Cu3Au(111) on a rock salt-type TiC(110) substrate | ML-r2SCAN+rVV10 (remark: this method failed a lab check) | work of separation 3.3 J/m²